Calculated results with some random noise added

## m-HfO2, vacancy on the O site beside Zr substituting for Hf
approximate HSE06 results
(+2/+1) level measured from the valence band maximum: 3.65 eV

## alpha-quartz SiO2 (space group P3221), F on O's site next to N on O's site
approximate HSE06 results
remark: F_O–N_O(0) has rearranged away from the named sites
thermodynamic 0/-2 level above the valence band: 6.82 eV